Estimated by a model fitted to DFT

1. HfO$_{2}$ in #29, B–Ti complex ($\mathrm{B_{Hf}}$–$\mathrm{Ti_{Hf}}$): ML-estimated HSE06 (remark: shallow levels aren't counted) transition level ε(4-/5-) measured from the VBM 5.84 eV
2. wurtzite ZnO, Cu–Cl complex ($\mathrm{Cu_{Zn}}$–$\mathrm{Cl_{i}}$): surrogate HSE06 complex binding energy (isolated defects minus complex) for $\mathrm{Cu_{Zn}}^{×}$ + $\mathrm{Cl_{i}}^{•}$ → ($\mathrm{Cu_{Zn}}$-$\mathrm{Cl_{i}}$)$^{•}$ 0.41 eV
3. CuAu-type In$_{0.5}$Ga$_{0.5}$As, In–Ta complex ($\mathrm{In_{Ga}}$–$\mathrm{Ta_{In}}$), ordered alloy: ML-HSE06 complex binding energy (isolated defects minus complex) for $\mathrm{In_{Ga}}^{×}$ + $\mathrm{Ta_{In}}^{•}$ → ($\mathrm{In_{Ga}}$-$\mathrm{Ta_{In}}$)$^{•}$ 0.08 eV
4. SiC in P63mc, Bi migration by the interstitial mechanism, 4H, charge +3: surrogate r²SCAN migration barrier 3.51 eV
5. wurtzite BeO in #186, Pt diffusing interstitially, neutral: ML-predicted r²SCAN migration barrier 1.01 eV
6. ZB GaAs, B–Ti complex ($\mathrm{B_{Ga}}$–$\mathrm{Ti_{Ga}}$): surrogate HSE06 complex binding energy (isolated defects minus complex) for Fermi energy at mid-gap 0.03 eV
7. zinc-blende GaP in #216, Si diffusing interstitially, +4 charge state: ML-r²SCAN migration barrier 1.66 eV
8. ordered Hf$_{0.5}$Zr$_{0.5}$O$_{2}$ in #7, Na–Sc complex ($\mathrm{Na_{Zr}}$–$\mathrm{Sc_{Zr}}$), ordered alloy: ML-predicted HSE06 complex binding energy (isolated defects minus complex) for $\mathrm{Na_{Zr}}$′′′ + $\mathrm{Sc_{Zr}}$′ → ($\mathrm{Na_{Zr}}$-$\mathrm{Sc_{Zr}}$)′′′′ -0.4 eV
9. sinoite (Si$_{2}$N$_{2}$O), P–Cl complex ($\mathrm{P_{O}}$–$\mathrm{Cl_{i}}$): ML-estimated HSE06 (remark: shallow levels aren't counted) transition level ε(0/-) measured from the VBM 3.47 eV
10. diamond-cubic Si in #227, vacancy-assisted diffusion of substitutional Zn on Si sites, +2 charge state: estimated r²SCAN migration barrier 1.26 eV
11. cubic Y2O3 in Ia-3, Ga on Y's site next to interstitial Cu: ML-HSE06 (remark: shallow levels aren't counted) transition level ε(+/-) measured down from the CBM 1.13 eV
12. low quartz (SiO$_{2}$), Y–Li complex ($\mathrm{Y_{Si}}$–$\mathrm{Li_{i}}$): surrogate HSE06 (remark: shallow levels aren't counted) transition level ε(+/0) measured down from the CBM 6.63 eV
13. rhombohedral perovskite LaAlO$_{3}$, lanthanum divacancy ($\mathrm{V_{La}}$–$\mathrm{V_{La}}$): estimated HSE06 complex binding energy (isolated defects minus complex) for $\mathrm{V_{La}}^{×}$ + $\mathrm{V_{La}}^{×}$ → ($\mathrm{V_{La}}$-$\mathrm{V_{La}}$)$^{×}$ 1.4 eV
14. corundum Al$_{2}$O$_{3}$ in #167, Cr diffusing interstitially, +1 charge state: surrogate HSE06 migration barrier 3.08 eV
15. diamond-cubic Ge in #227, B–W complex ($\mathrm{B_{Ge}}$–$\mathrm{W_{Ge}}$): estimated HSE06 complex binding energy (isolated defects minus complex) for Fermi energy at the valence band edge 0.42 eV
16. zircon-type ZrSiO$_{4}$, Ge–Ti complex ($\mathrm{Ge_{Si}}$–$\mathrm{Ti_{Si}}$): ML-HSE06 complex binding energy (isolated defects minus complex) for Fermi energy at mid-gap 0.02 eV
17. tetragonal SrTiO3 in I4/mcm, Nb on Ti's site next to Re on Ti's site: ML-HSE06 complex binding energy (isolated defects minus complex) for $\mathrm{Nb_{Ti}}^{•}$ + $\mathrm{Re_{Ti}}^{•}$ → ($\mathrm{Nb_{Ti}}$-$\mathrm{Re_{Ti}}$)$^{••}$ -0.06 eV
18. cuprite Cu$_{2}$O in #224, As diffusing interstitially, +1 charge state: ML-estimated r²SCAN migration barrier 0.66 eV
19. bcc Mo in #229, vacancy-assisted diffusion of substitutional B on Mo sites: surrogate r²SCAN migration barrier 1.41 eV
20. rutile GeO2 in P42/mnm, interstitial C next to interstitial K: surrogate HSE06 complex binding energy (isolated defects minus complex) for $\mathrm{C_{i}}^{×}$ + $\mathrm{K_{i}}^{•}$ + 2 e⁻ → ($\mathrm{C_{i}}$-$\mathrm{K_{i}}$)′ 0.82 eV
21. hexagonal BN, Zr–Ni complex ($\mathrm{Zr_{B}}$–$\mathrm{Ni_{i}}$): surrogate HSE06 (remark: shallow levels aren't counted) transition level ε(2+/+) measured from the VBM 1.16 eV
22. zinc-blende Si$_{0.5}$Ge$_{0.5}$ in #216, As–Mn complex ($\mathrm{As_{Si}}$–$\mathrm{Mn_{Ge}}$), ordered alloy: surrogate HSE06 (remark: shallow levels aren't counted) transition level ε(+/0) measured from the VBM 0.36 eV
23. wurtzite GaN in P63mc, Be on Ga's site next to interstitial Ga: surrogate HSE06 complex binding energy (isolated defects minus complex) for $\mathrm{Be_{Ga}}$′ + $\mathrm{Ga_{i}}^{•}$ → ($\mathrm{Be_{Ga}}$-$\mathrm{Ga_{i}}$)$^{×}$ 2.3 eV
24. cubic ZnSe, O–O complex ($\mathrm{O_{i}}$–$\mathrm{O_{i}}$): surrogate HSE06 (remark: shallow levels aren't counted) transition level ε(+/0) measured from the VBM 0.12 eV